Estimates, from a fitted model

For each compound: ML-estimated band gap energy [eV]; ML-estimated Vickers hardness [GPa]; ML-estimated volume per atom [Å³]; ML-estimated formation enthalpy [eV/atom]; ML-estimated Debye characteristic temperature [K]
Ta2.7Nb0.3CuO8 is 2.2, 9.8, 11.49, -2.73, 421
Rb2Al1.94Ga0.06B2O7 is 6.2, 5.9, 14.85, -2.89, 392
Cu2Zn0.68Mg0.32SnS4 is 1.5, 3.04, 20.2, -0.63, 305
FeCu2BO5 is 2.1, 7.6, 10.21, -1.57, 436
Ge3MoAs4 is 0.71, 4.57, 20.3, -0.15, 320
Dy5GdH4O8 is 4.2, 6.3, 12.45, -2.95, 389
In0.92Ga0.08As is 0.48, 3.90, 27.5, -0.29, 247
Nb2SnO7 is 3.4, 8.6, 12.41, -2.55, 476
KZn2TlI2O3 is 3.7, 1.87, 26.0, -1.35, 165
Tl9SbO0.12Te5.88 is 0.34, 0.95, 32.1, -0.27, 111
Rb4SnPbO5 is 2.9, 2.01, 21.9, -1.63, 207
Rb0.94Cs0.06CoO2 is 1.3, 3.80, 16.67, -1.48, 298
VMn2O4 is 1.8, 7.1, 11.52, -2.25, 446
SbPO3 is 3.8, 3.85, 15.96, -1.86, 271
Na0.5GeMn0.4375Pb1.3125S4 is 1.9, 1.44, 24.2, -0.66, 209
Cs2SiB4O9 (P21) is 6.9, 7.1, 13.92, -2.75, 394
Ga0.68Al0.32As0.54P0.46 is 2.1, 7.1, 21.5, -0.52, 388
V2O4.99Se0.01 is 2.2, 5.3, 12.70, -2.29, 447
K3Ta2AsTe11 is 0.9, 1.08, 33.5, -0.52, 137
InP0.9Sb0.1 is 1.1, 4.51, 26.2, -0.32, 286
ZrSe0.4Si0.6O4 is 5.4, 9.6, 12.37, -3.00, 505
Co2Se3 is 0.32, 4.46, 16.52, -0.37, 322
Na4CaGe3O9 is 4.6, 4.15, 14.00, -2.22, 411
Ce8O3.6Te11.4 is 0.62, 2.48, 27.3, -2.09, 196